Surrogate-model predictions

| Compound | Symmetry | System | Theory | Remark | Result |
|---|---|---|---|---|---|
| 4H-SiC | P63mc | N on C's site next to interstitial Mn | ML-HSE06 | shallow levels aren't counted | +3/+2 thermodynamic level (from VBM) 0.41 eV |
| monoclinic HfO2 | - | I at an O site next to Na substituting for Hf | estimated HSE06 | - | charge-conserving binding energy for I_O(+3) + Na_Hf(+1) → I_O–Na_Hf(+4) 3.91 eV |
| GaN | - | Al-for-Ga substitution adjacent to an interstitial vanadium atom | surrogate HSE06 | - | binding energy (positive if they attract) (Al_Ga(0) + vanadium_i(+2) → Al_Ga–vanadium_i(+2)) 0.02 eV |
| alpha-Al2O3 | - | Be on the Al site next to C in place of one Al atom | ML-predicted HSE06 | - | binding energy with the Fermi level at the valence band's top -0.04 eV |
| HfZrO4 | Pc | S on O's site next to Si on Hf's site, an ordered alloy | ML-predicted HSE06 | - | energy gain upon S_O(0) + Si_Hf(0) → S_O–Si_Hf(0) 1.68 eV |
| HfSiO4 | I41/amd | complex of arsenic substituting for oxygen and a phosphorus atom occupying a silicon site | ML-HSE06 | - | fixed-charge binding energy (q = +4) -0.5 eV |
| diamond cubic Si | Fd-3m | nearest-neighbor pair of interstitial cobalt and gold on the silicon site | estimated HSE06 | - | pair binding energy for a Fermi level at the valence band's top 0.46 eV |
| α-quartz SiO2 | P3221 | interstitial Na paired with a single Cu interstitial at nearest-neighbour distance | ML-HSE06 | - | complex binding energy, Cu_i(-1) + Na_i(-1) → Cu_i–Na_i(-2) -0.01 eV |
| monoclinic ZrO2 | - | Si substituting for Zr paired with the In_Zr substitutional defect at nearest-neighbour distance | ML-estimated HSE06 | - | complex binding energy for total charge -2 0.12 eV |
| bixbyite In2O3 | - | nearest-neighbor pair of a zinc atom occupying an indium site and substitutional gallium on the oxygen sublattice | ML-HSE06 | - | binding energy in the neutral charge state 2.85 eV |